These calculated values have been blurred a little, so none is exact.

Approximate r2SCAN+rVV10 puts the unrelaxed work of separation W_sep for monolayer ZrNCl on TiTe2 at 0.2 J/m2.
The short answer is that the approximate r2SCAN meta-GGA unrelaxed work of separation for a largely disordered CdNi gate on HfSiO4, with 7 O/nm² at the interface (remark: a learned potential made the glass) is about 1.8 J/m2.
The approximate r2SCAN meta-GGA prediction for the unrelaxed work of separation of a crystalline Ti gate on ZrO2 (remark: a learned potential made the glass) is about 5.0 J/m2.
Within approximate r2SCAN meta-GGA, the unrelaxed work of separation for a largely disordered BaNi gate on ZrO2 (remark: a learned potential made the glass) comes to 3.32 J/m2.
The value we adopt for the approximate r2SCAN meta-GGA unrelaxed work of separation of a crystalline W3TiN4 gate on HfSiO4, with 2 O/nm² at the interface (remark: a learned potential made the glass) is about 2.16 J/m2.
Result for ML phosphorene/IrTe2, approximate r2SCAN+rVV10 level, unrelaxed work of separation W_sep: about 0.2 J/m2.
The approximate r2SCAN+rVV10 unrelaxed work of separation W_sep for monolayer MoS2 on Os(0001) is 1.68 J/m2.
For a crystalline OsTa gate on Al2O3, with 2 O/nm² at the interface (remark: a learned potential made the glass), we find the approximate r2SCAN meta-GGA unrelaxed work of separation to be 3.09 J/m2.
The short answer is that the approximate r2SCAN meta-GGA unrelaxed work of separation for a Tc3Mo gate on SiO2 (remark: a learned potential made the glass) is 1.9 J/m2.
For ML MoSi2N4/Co (10-10), the approximate r2SCAN+rVV10 unrelaxed work of separation W_sep is 0.83 J/m2.
As for an Ag3Cr gate on SiO2 (remark: a learned potential made the glass), the unrelaxed work of separation with approximate r2SCAN meta-GGA comes out at 0.03 J/m2.
Note that the approximate r2SCAN meta-GGA unrelaxed work of separation for a CuZr gate on HfO2 (remark: a learned potential made the glass) is 4.19 J/m2.
The approximate r2SCAN meta-GGA data give the unrelaxed work of separation for a crystalline NbC gate on HfO2, with 4.5 O/nm² at the interface (remark: a learned potential made the glass) as about 2.5 J/m2.
Modelling ML ZrSe3/Cu (110) (remark: the sheet didn't stay whole) with approximate r2SCAN+rVV10, one finds that the unrelaxed work of separation W_sep is 1.96 J/m2.
The approximate r2SCAN+rVV10 unrelaxed work of separation W_sep for ML Bi2Te3/W (111) is 2.57 J/m2.
